Estimated by a model fitted to DFT

crystal & theory & remark & work of separation [J/m²] \\
\hline
ThRh$_{3}$(111) [Pm$\bar{3}$m] grown on Bi$_{4}$Se$_{3}$(0001) [R$\bar{3}$m] & ML-predicted r²SCAN+rVV10 & - & 1.97 \\
TaN(100) [Fm$\bar{3}$m] grown on Ba$_{2}$BiSbO$_{6}$(01$\bar{1}$2) [R$\bar{3}$] & ML-predicted r²SCAN+rVV10 & this method failed a lab check: work of separation & 1.09 \\
CdCl$_{2}$(0001) [R$\bar{3}$m] grown on Rb$_{2}$Se(111) [Fm$\bar{3}$m] & ML-predicted r²SCAN+rVV10 & - & 0.16 \\
CuInTe$_{2}$(103) [I$\bar{4}$2d] grown on OsAs$_{2}$(010) [Pnnm] & ML-predicted r²SCAN+rVV10 & - & 1.03 \\